Surrogate-model predictions

Q: What does ML-r2SCAN+rVV10 give for the bcc W(110)/Pt3Ge(112) interface?
A: The work of separation (WoS) is 4.92 J/m².

Task: estimate the ML-r2SCAN+rVV10 result for the interface between CuPd(110) and TaN-terminated Ta2N(10−11) (ε-Fe2N structure) (remark: this method has passed no lab check, and failed one on pairs that react).
Answer: interfacial cleavage energy 3.16 J/m²

Task: estimate the ML-r2SCAN+rVV10 result for the TaS2(0001)/Co2MnSi(110) interface.
Answer: work of separation (WoS) 1.54 J/m²

Task: estimate the ML-r2SCAN+rVV10 result for the Au(100)/AlB2-type YSi2(10-11) interface.
Answer: work of separation (WoS) 2.24 J/m²

Q: What does ML-r2SCAN+rVV10 give for the InTaO4(010)/HfO2(001) [Pbca] interface?
A: The work of separation (WoS) is 2.64 J/m².

Q: What does ML-r2SCAN+rVV10 give for the interface between Co(0001) and Bi2O3(−101) (bismite structure) (remark: this method failed a lab check: a work of adhesion's change between two substrates)?
A: The interfacial cleavage energy is 1.16 J/m².

Task: estimate the ML-r2SCAN+rVV10 result for the interface between Cd(0001) and WSi2(110) (molybdenum disilicide structure) (remark: this method has passed no lab check, and failed one on pairs that react).
Answer: interfacial cleavage energy 1.54 J/m²

Q: What does ML-r2SCAN+rVV10 give for the hexagonal Co(0001)/AgScO2(0001) interface (remark: this method failed a lab check: work of separation)?
A: The work of separation (WoS) is 1.81 J/m².

Q: What does ML-r2SCAN+rVV10 give for the LuIr2(100)/ZnO(10-10) interface (remark: this method failed a lab check: work of separation)?
A: The work of separation (WoS) is 2.92 J/m².

Task: estimate the ML-r2SCAN+rVV10 result for the ScRh3(110)/CaF2(110) interface (remark: this method failed a lab check: work of separation).
Answer: work of separation (WoS) 1.27 J/m²

Task: estimate the ML-r2SCAN+rVV10 result for the HfTe5(010)/InTe(111) interface.
Answer: work of separation (WoS) 0.33 J/m²

Task: estimate the ML-r2SCAN+rVV10 result for the V3Si(111)/NbTe2(20-1) interface.
Answer: work of separation (WoS) 2.36 J/m²